Estimated by a model fitted to DFT

Formula & Theory & Remark & Work of separation [J/m²] \\
\hline
Sr(001) on SnO2(110) (rutile structure) & estimated r2SCAN+rVV10 & this method failed a lab check: a work of adhesion's change between two substrates & 2.5 \\
monoclinic TiS$_3$(001) on tetragonal Sr$_4$As$_2$O(101) & estimated r2SCAN+rVV10 & - & 0.7 \\